At the ML-r²SCAN with HSE06 band edges level, ScCu$_2$Ga in contact with H-terminated diamond(001) (remark: this method failed a lab check) shows an electron barrier of 4.7 eV.
At the ML-r²SCAN+rVV10 with HSE06 band edges level, an orthorhombic MgNb$_2$O$_6$(100)/orthorhombic ZnAs(100) junction shows a valence offset (film less substrate) of -3.2 eV.
According to ML-r²SCAN+rVV10, amorphous SiN$_{0.562}$ (density 2.384 g/cm³) (remark: a learned potential made the glass) has a Young's modulus of 148 GPa.
At the ML-BEEF-vdW, on RPBE's structures level, the (0 1 0) surface plane of NbSnO$_3$ (space group No. 13) shows an adsorption energy of H by BEEF-vdW of 0.4 eV.
According to ML-r²SCAN+rVV10, the MoCu$_2$S$_4$ homobilayer (remark: this method failed a lab check) has a work of separation of 0.28 J/m².
At the ML-r2SCAN level, a Tc$_3$Ir/amorphous ZrO$_2$ stack (remark: a learned potential made the glass; this method failed a lab check) shows an effective work function of 4.4 eV.
At the ML-r2SCAN level, the (12-32) surface plane of Ag$_3$PtK$_2$ (space group No. 166) shows a work function of 2.7 eV.
At the ML-r²SCAN+rVV10 level, Sn(100) on wurtzite-structured ZnO(11−20) (remark: this method failed a lab check) shows a work of separation of 0.8 J/m².
At the ML-r2SCAN level, a single Co ↔ Ni site swap in NiCoSi$_4$ (space group No. 123) (charge: 0) shows an energy to exchange two nearby atoms of 0.0 eV.
At the ML-r2SCAN level, Ni$_5$MnSe (space group No. 166) shows a plasma frequency of 3.1 eV.
According to ML-r²SCAN+rVV10, LaRa$_4$Se$_5$ (space group No. 139) has an estimated band gap of 0.0 eV.
At the ML-r2SCAN level, the (1 0 1) surface plane of Cd$_2$AgTlSe$_4$ (space group No. 121) shows a surface energy of 0.3 J/m².
According to ML-r²SCAN+rVV10, the (0 0 1) surface plane of Al$_2$GeSe (space group No. 31) has an ionization potential of 5.2 eV.
According to ML-r2SCAN, Sr4MgSe5 (space group I4) has an estimated band gap of 2.7 eV.
At the ML-r²SCAN, from the Fermi surface level, AuGaSc$_2$ (space group No. 11) shows a mean plasma frequency of 2.7 eV.
According to ML-HSE06, Sn$_2$CaP$_2$ (space group No. 194) has an estimated band gap of 0.6 eV.
According to an ML model of a dielectric-dependent hybrid + spin-orbit coupling, the KTa$_{0.25}$Sb$_{0.75}$O$_3$–AgTaO$_3$ heterointerface, strained to SrSnO$_3$ (001) (remark: this method failed a lab check) has a hole barrier from the first layer into the second of -0.9 eV.
According to ML-r²SCAN+rVV10, amorphous Zr$_{29.3}$Te$_4$O$_{66.7}$ (remark: a learned potential made the glass) has a density of 5.5 g/cm³.
According to ML-r2SCAN, amorphous La$_{26}$Al$_{10.2}$Si$_{3.1}$O$_{60.6}$ (remark: a learned potential made the glass) has a formation energy of -3.4 eV/atom.
At the ML-r2SCAN level, ZnAlTaAsPO$_{10}$ (space group No. 46) shows a static permittivity of 13.
At the ML model of a dielectric-dependent hybrid + spin-orbit coupling level, the Ba$_{0.5}$Sr$_{0.5}$ZrO$_3$–La$_{0.5}$Y$_{0.5}$LuO$_3$ heterointerface, strained to SrTiO$_3$ (001) (remark: this method failed a lab check) shows a hole barrier from the first layer into the second of -1.0 eV.
According to ML-HSEsol, Al$_4$InSb$_5$ (space group No. 44) has an estimated band gap of 1.5 eV.
At the ML-r²SCAN+rVV10 level, the Ti$_2$PS$_2$ homobilayer (remark: this method failed a lab check) shows a work of separation of 0.37 J/m².
At the ML-r²SCAN+rVV10 level, amorphous Hf49Al32Zr19 oxynitride with 8% N (remark: a learned potential made the glass) shows a formation energy of -3.4 eV/atom.
According to ML-HSE06 + spin-orbit coupling, In0.5625Ga0.4375As0.0625P0.9375/In0.3125Ga0.6875As on GaAs0.875Sb0.125(110) (remark: this method failed a lab check) has an electron barrier from the first layer into the second of -0.3 eV.
According to ML-r2SCAN, a crystalline TaVN$_2$/amorphous Al$_2$O$_3$ stack (remark: a learned potential made the glass) has a unrelaxed work of separation of 1.7 J/m².
According to ML-r²SCAN+rVV10, GaSiHSe (space group Pnma) has a shear modulus of 19 GPa.
According to ML-r²SCAN+rVV10, NpNaKBr$_6$ (space group No. 163) has a shear modulus of 6 GPa.
At the ML-r2SCAN level, Zn$_4$AgIr$_3$ (space group No. 123) shows a bulk modulus of 192 GPa.
According to an ML model of a dielectric-dependent hybrid + spin-orbit coupling, the Ba$_{0.5}$Pb$_{0.5}$HfO$_3$–Ba$_{0.5}$Ca$_{0.5}$Zr$_{0.25}$Hf$_{0.75}$O$_3$ heterointerface, strained to Sr$_{0.5}$Pb$_{0.5}$Hf$_{0.75}$Sn$_{0.25}$O$_3$ (001) (remark: this method failed a lab check) has an electron barrier from the first layer into the second of 0.7 eV.
At the ML-r²SCAN+rVV10 level, Ba3Te2O9 (space group R-3c) shows an estimated band gap of 3.5 eV.
According to ML-r²SCAN+rVV10, ScGeS$_3$ (space group No. 162) has a shear modulus of 21 GPa.